La2Al2GeSe8 [Cmc21] by ML-DFT-r2SCAN → polaron binding energy for holes 45 meV
Ga2Se2Te2Zn [P2_1/m, monoclinic] by ML-r2SCAN+rVV10 and r2SCAN → polaron binding energy for holes 16.4 meV
CaCrMg2N4 [Pmn2_1, orthorhombic] by ML-DFT-r2SCAN → polaron binding energy for holes 172 meV
N2O3Sn3 [Cm, monoclinic] by ML-DFT-r2SCAN → polaron binding energy for holes 182 meV
C3Ca3Te [P-6m2, hexagonal] by ML-DFT-r2SCAN → polaron binding energy for holes 65 meV
AsB6P5 [P3m1, trigonal] by ML-DFT-r2SCAN → polaron binding energy for holes 0.67 meV
Ag2MgS4Sn [I222, orthorhombic] by ML-DFT-r2SCAN → polaron binding energy for holes 35 meV
NdErS2O [P-3m1] by ML-DFT-r2SCAN → polaron binding energy for holes 75 meV
Ag2CaS4Sn [I222, orthorhombic] by ML-DFT-r2SCAN → polaron binding energy for holes 34 meV
Ga2O12SrTi4 [P4/n, tetragonal] by ML-DFT-r2SCAN → polaron binding energy for holes 363 meV
AsCdNSi [Cc, monoclinic] by ML-DFT-r2SCAN → polaron binding energy for holes 24.9 meV
BaMg2S2Se [Cmc2_1, orthorhombic] by ML-DFT-r2SCAN → polaron binding energy for holes 101 meV
SiH20C37 [Imma, orthorhombic] by ML-DFT-r2SCAN → polaron binding energy for holes 36 meV
Sn5F12 [P21/c] by ML-DFT-r2SCAN → polaron binding energy for holes 317 meV
BaCa3Mg6O12Sr2 [P4/mmm, tetragonal] by ML-DFT-r2SCAN → polaron binding energy for holes 310 meV
F10Mn2N2Nb2O [Cc, monoclinic] by ML-r2SCAN+rVV10 and r2SCAN → polaron binding energy for holes 381 meV
Zn4B6O12S [I-43m] by ML-DFT-r2SCAN → polaron binding energy for holes 354 meV
O12SY6 [R-3, rhombohedral] by ML-DFT-r2SCAN → polaron binding energy for holes 433 meV
Al2InO7Sb [Imma, orthorhombic] by ML-DFT-r2SCAN → polaron binding energy for holes 291 meV
Ca2CrN4Sr [Pmn2_1, orthorhombic] by ML-DFT-r2SCAN → polaron binding energy for holes 178 meV
B6Ni4O12Se [I-43m, cubic] by ML-DFT-r2SCAN → polaron binding energy for holes 272 meV
Cu2ZnSiTe3S [Cm] by ML-DFT-r2SCAN → polaron binding energy for holes 7.9 meV
AgAlCd2Te4 [I-42m, tetragonal] by ML-r2SCAN+rVV10 and r2SCAN → polaron binding energy for holes 13.6 meV
HfOS (hafnium oxysulfide) [C2, monoclinic] by ML-DFT-r2SCAN → polaron binding energy for holes 95 meV
AgGaP2Se6 [P-31c, trigonal] by ML-r2SCAN+rVV10 and r2SCAN → polaron binding energy for holes 27.7 meV
Ga2GeO4 [Ama2, orthorhombic] by ML-DFT-r2SCAN → polaron binding energy for holes 289 meV
TiGeS2O2 [P21/m] by ML-DFT-r2SCAN → polaron binding energy for holes 90 meV
Ho3NdS6 [P2_1/m, monoclinic] by ML-DFT-r2SCAN → polaron binding energy for holes 62 meV
Ac2ThS5 [P-1] by ML-DFT-r2SCAN → polaron binding energy for holes 75 meV
AuNaSe2 [Cmcm, orthorhombic] by ML-DFT-r2SCAN → polaron binding energy for holes 25.0 meV
As2Fr2Ge [Ibam, orthorhombic] by ML-r2SCAN+rVV10 and r2SCAN → polaron binding energy for holes 31 meV
AgGe7TeSe14 [P1] by ML-r2SCAN+rVV10 and r2SCAN → polaron binding energy for holes 26.4 meV